Estimates, from a fitted model

compound | ML-estimated effective mass of electrons [m₀]
iridium tin oxide Ir0.39Sn0.61O2, 1.58
cadmium mercury telluride Cd0.38Hg0.62Te, 0.0339
Cd1.16Ni0.29In1.1Sn0.45O4, 0.211
terbium indium silver sulfide Tb4In3Ag3S12, 0.425
monoclinic terbium iodide Tb4I5 [C2/m], 1.10
barium scandium selenide BaSc2Se4, 0.64
Cd1.45In0.99Y0.11Ti0.45O4, 0.286
chalcopyrite CdSnSb2, 0.0186
Ba2Co3P10O30, 36.4
LaSr2Nb3O11, 1.04
silver selenide AgSe, 0.287
CdSe0.11S0.89, 0.178
zirconium titanium cadmium nitride Zr2Ti4Cd3N10, 0.71
In0.201Ga0.469S2, 1.19
beryllium gallium scandium oxide Be2GaScO5, 0.88
Cd1.45In1.034Bi0.066Sn0.45O4, 0.208